These calculated values have been blurred a little, so none is exact

ferroelectric orthorhombic HfO2, O at an interstitial site next to substitutional Ti on the Hf site | approximate HSE06 | ε(0/-2) − E_V 2.41 eV
3C-SiC, substitutional N on the C site paired with O substituting for C at nearest-neighbour distance | approximate HSE06 | transition level above valence band (+3/+2) 1.59 eV